Estimates for ideal, clean interfaces

Formula  Theory  Remark  Work of separation [J/m2]
I41md NbP(103) on I4/mmm Dy2O2Te(101)  ML-r2SCAN+rVV10  this method failed a lab check: work of separation  1.13
trigonal TiSe₂ (0001)/cubic SrO (100) interface  ML-r2SCAN+rVV10  this method failed a lab check: work of separation  0.49
marcasite-type NiSb₂ (010)/fcc Pt (111) interface  ML-r2SCAN+rVV10  -  2.43
orthorhombic ZrPtGe (001)/hexagonal Hf (101̄1) interface  ML-r2SCAN+rVV10  -  4.27
P-6m2 MoC(10-10) on F-43m TiPtGe(100)  ML-r2SCAN+rVV10  this method failed a lab check: work of separation  3.6
rhombohedral B (101̄1)/cubic GaSb (111)A interface  ML-r2SCAN+rVV10  -  1.82
Fm-3m Cu(110) on Pnma Sr2Sn(100)  ML-r2SCAN+rVV10  this method failed a lab check: work of separation  1.56
delafossite PtCoO₂ (0001)/cubic Sc₄C₃ (100) interface  ML-r2SCAN+rVV10  this method failed a lab check: work of separation  4.26
cubic ThN (100)/rhombohedral BaSnF₆ (101̄0) interface  ML-r2SCAN+rVV10  this method failed a lab check: work of separation  2.54
I4/mmm NbGa3(112) on Pna21 CdP2(100)  ML-r2SCAN+rVV10  this method failed a lab check: work of separation  1.48
monoclinic ZnWO₄ (010)/tetragonal BiOF (001) interface  ML-r2SCAN+rVV10  -  0.54
R-3m Sr3P2O8(0001) on R-3m KPrTe2(0001)  ML-r2SCAN+rVV10  -  0.53
R-3m Y2C(0001) on Fddd RuGa2(001)  ML-r2SCAN+rVV10  this method failed a lab check: work of separation  3.07
tetragonal WO₃ (001)/tetragonal CsAuCl₃ (001) interface  ML-r2SCAN+rVV10  -  0.22
hexagonal NbN (101̄0)/scheelite CaWO₄ (101) interface  ML-r2SCAN+rVV10  this method failed a lab check: work of separation  0.68
orthorhombic NiGe (001)/rock-salt InTe (100) interface  ML-r2SCAN+rVV10  -  1.02